Estimates for ideal, clean interfaces

[ML-predicted r2SCAN+rVV10] Pm-3m ZrRu(111) on Pm-3m PdCu3(111): ideal work of separation = 3.76 J m⁻²
[ML-predicted r2SCAN+rVV10] P4/mbm Mo3B2(100) on P-6m2 TaN(10-11): ideal work of separation = 4.73 J m⁻²
[ML-predicted r2SCAN+rVV10] film of MgCu2(111) on InAs(111)A (remark: this method failed a lab check: work of separation): ideal work of separation = 1.74 J m⁻²
[ML-predicted r2SCAN+rVV10] film of BiTi8O7(010) on LiPb(01-12): ideal work of separation = 0.88 J m⁻²